According to ML-r2SCAN on a learned potential's paths, oxygen vacancy hopping in SrNb7O9 [P4/mmm, No. 123] (path: the easiest) has a migration barrier of 1.95 eV.
At the ML-r2SCAN+U on a learned potential's paths level, fluorine vacancy hopping in KFe3Al6Si6O21(BO3)3F [R3m, No. 160] (ion charge: -1, path: the easiest) shows a migration barrier of 4.95 eV.
At the ML-HSE06 on a learned potential's paths level, lithium hopping between interstitial positions in ordered LiTa0.125Nb0.875O3 [R3, No. 146] (ion charge: 1, path: the easiest) shows a migration barrier of 0.82 eV.
At the ML-HSE06 on a learned potential's paths level, S migration by the vacancy mechanism in SnTa2S6 [C2/c] (charge: -2, path: the easiest) shows a migration barrier of 0.99 eV.
According to ML-r2SCAN+U on a learned potential's paths, O migration by the vacancy mechanism in OsO2 [P42/mnm] (path: the easiest) has a migration barrier of 2.55 eV.
At the ML-r2SCAN on a learned potential's paths level, oxygen vacancy hopping in KNa3MoO5 [C2/m, No. 12] (ion charge: -2, path: the easiest) shows a migration barrier of 0.75 eV.
At the ML-r2SCAN on a learned potential's paths level, Ru migration by the vacancy mechanism in Zr3Ru3C5 [P31m] (path: the easiest) shows a migration barrier of 3.07 eV.
At the ML-r2SCAN on a learned potential's paths level, oxygen vacancy hopping in SrAg2Ta2O7 [Immm, No. 71] (ion charge: -2, path: the easiest) shows a migration barrier of 0.68 eV.
At the ML-r2SCAN on a learned potential's paths level, Bi migration by the vacancy mechanism in AgBiZnF6 [P-31c] (charge: 1, path: the easiest) shows a migration barrier of 1.79 eV.
According to ML-HSE06 on a learned potential's paths, potassium hopping between interstitial positions in KC6O3OsH2Cl2 [P-1, No. 2] (ion charge: 1, path: the easiest) has a migration barrier of 0.54 eV.
According to ML-r2SCAN+rVV10 on a learned potential's paths, zinc hopping between interstitial positions in Zn2MgSnTe4 [I-42m, No. 121] (path: the easiest) has a migration barrier of 0.46 eV.
According to ML-HSE06 on a learned potential's paths, potassium vacancy hopping in KH3C5O3S [P-1, No. 2] (ion charge: 1, path: the easiest) has a migration barrier of 0.55 eV.
According to ML-HSE06 on a learned potential's paths, tantalum vacancy hopping in ordered K0.5Rb0.5Sr2Ta3O10 [P4/mmm, No. 123] (ion charge: 2, path: the easiest) has a migration barrier of 2.49 eV.
According to ML-HSE06 on a learned potential's paths, sodium vacancy hopping in Na2S3 [Cmc21, No. 36] (ion charge: 1, path: the easiest) has a migration barrier of 0.29 eV.
According to ML-HSE06 on a learned potential's paths, sulfur vacancy hopping in CaZn3S4 [P63/mmc, No. 194] (ion charge: -2, path: the easiest) has a migration barrier of 1.17 eV.
At the ML-r2SCAN on a learned potential's paths level, Rb migration by the vacancy mechanism in Rb2Ru(NO)Cl5·2H2O [P21/c] (charge: 1, path: the easiest) shows a migration barrier of 0.51 eV.
At the ML-r2SCAN+rVV10 on a learned potential's paths level, tellurium hopping between interstitial positions in ordered Cd0.25Hg0.75Te [P-43m, No. 215] (path: the easiest) shows a migration barrier of 0.16 eV.
According to ML-r2SCAN on a learned potential's paths, beryllium hopping between interstitial positions in RaBe13 [Fm-3c, No. 226] (path: the easiest) has a migration barrier of 0.47 eV.
At the ML-r2SCAN on a learned potential's paths level, Mn migration by the interstitial mechanism in MnGaGe [Fdd2] (path: the easiest) shows a migration barrier of 0.58 eV.
At the ML-r2SCAN on a learned potential's paths level, oxygen vacancy hopping in RuPd3O8 [Immm, No. 71] (path: the easiest) shows a migration barrier of 1.71 eV.
At the ML-r2SCAN on a learned potential's paths level, Te migration by the vacancy mechanism in Nd2GaTe [R-3m] (path: the easiest) shows a migration barrier of 1.99 eV.
At the ML-r2SCAN on a learned potential's paths level, silver vacancy hopping in Ag2In [Pnma, No. 62] (path: the easiest) shows a migration barrier of 0.40 eV.
According to ML-r2SCAN on a learned potential's paths, gold hopping between interstitial positions in BaPd2Au3 [P6/mmm, No. 191] (path: the easiest) has a migration barrier of 0.44 eV.
According to ML-r2SCAN on a learned potential's paths, calcium vacancy hopping in CaSm2Ga2O7 [Cc, No. 9] (ion charge: 2, path: the easiest) has a migration barrier of 2.33 eV.